Task: estimate the ML-r²SCAN+rVV10 result for amorphous Zn33La33Ta19Y15 oxide (remark: a learned potential made the glass).
Answer: Young modulus 92 GPa

Task: estimate the ML-r²SCAN+U and HSE06 result for AgNiCo2F8 (space group Cmmm).
Answer: high-frequency dielectric constant ε∞ 3.29

Q: What does ML-r2SCAN give for SiO2/HfO2 (amorphous, oxide dipole layer with B/Tm = 75/25) (remark: a learned potential made the glass; this method failed a lab check; the HfO2 is largely crystalline)?
A: The Vth change is -0.189 V.

Q: What does ML-r2SCAN give for a (021) slab of Y8Zn16Fe3Pt (space group P2)?
A: The workfunction is 3.52 eV.

Q: What does ML-r2SCAN give for the (211) surface of SiAs2S6 (space group Fdd2)?
A: The E_vac − E_VBM is 5.94 eV.

Q: What does ML-r²SCAN+rVV10 give for tetragonal CuAl2 (110) deposited on rhombohedral Al2O3 (01-12) (remark: this method failed a lab check)?
A: The work of separation is 1.26 J/m^2.

Q: What does ML-r²SCAN with HSE06 band edges give for the H interstitial in gallium(III) sulfide (Ga2S3) (space group P6_1) (in the growth that favours it most) (remark: further charges may be stable)?
A: The defect formation enthalpy with the Fermi energy at midgap is 1.23 eV.

Task: estimate the ML-r2SCAN result for ErBi2O4I (space group P4/mmm).
Answer: effective mass of electrons 0.242 m_e

Q: What does ML-r²SCAN, quasi-harmonic to first order give for Fe2MnSi (space group P-43m)?
A: The r2SCAN-calculated average linear thermal expansivity at T = 300 K is 12.0 ×10⁻⁶ K⁻¹.

Q: What does ML-r²SCAN+rVV10 give for cubic Ag2MoO4 (111) deposited on orthorhombic Au2O3 (110) (remark: this method failed a lab check)?
A: The work of separation is 1.82 J/m^2.

Task: estimate the ML-r2SCAN result for a (001) slab of MgZn3S4 (space group P-1).
Answer: E_vac − E_VBM 6.49 eV

Q: What does ML-r²SCAN+rVV10 with HSE06 band edges give for Os(0001) on Hf-ended SrHfO3(010) (orthorhombic perovskite structure)?
A: The n-type Schottky barrier is 2.73 eV.

Task: estimate the ML-r²SCAN+rVV10 with HSE06 band edges result for P-3m1 La2O3(0001) on P42/mnm MgSb2O6(100).
Answer: hole barrier from La2O3 into MgSb2O6 1.26 eV

Q: What does ML-HSE06 give for CsNaZnBr4 (space group P21/m)?
A: The predicted electronic band gap is 4.90 eV.

Q: What does ML-r²SCAN with hybrid band edges give for a-Zr0.8Al0.2O1.9 on top of MoS2 monolayer (remark: a learned potential made the glass; this method failed a lab check)?
A: The electron barrier height is 1.96 eV.

Task: estimate the ML-r²SCAN+rVV10 result for a dilute Si solute in C (space group P63/mmc).
Answer: solution energy referenced to the solute's elemental chemical potential 4.62 eV